Surrogate-model predictions

corundum (Al2O3), Cl atom occupying an O site beside a Be atom occupying an Al site / surrogate HSE06 (remark: shallow levels aren't counted) / +2/+1 level relative to the VBM 0.79 eV
α-quartz SiO2, Ca on Si's site next to S on O's site / ML-HSE06 (remark: shallow levels aren't counted) / +1/0 thermodynamic level (from VBM) 2.67 eV
monoclinic ZrO2 [P21/c], Mo_Zr-V_O pair / ML-HSE06 (remark: shallow levels aren't counted) / transition level above valence band (+3/+2) 2.74 eV
monoclinic HfO2, nearest-neighbour pair of Ta substituting for Hf and B substituting for Hf / ML-HSE06 (remark: shallow levels aren't counted) / transition level above valence band (-2/-3) 5.41 eV
HfZrO4 [Pc], 1NN complex of the Ti_Zr substitutional defect with K on the Zr sublattice, an ordered alloy / ML-estimated HSE06 (remark: shallow levels aren't counted) / transition level for -3/-4 relative to the VBM 4.52 eV
4H-SiC, single Bi atom replacing Si directly beside the C-on-Si substitution / ML-predicted HSE06 (remark: shallow levels aren't counted) / transition level above valence band (+1/-1) 2.29 eV
beta-Ga2O3 [C2/m], P_Ga-Y_Ga complex / ML-estimated HSE06 (remark: shallow levels aren't counted) / transition level above valence band (+2/0) 3.63 eV
wurtzite GaN, H atom at an interstitial site beside an extra, interstitial C atom / estimated HSE06 (remark: shallow levels aren't counted) / +3/+1 level, VBM-referenced 0.49 eV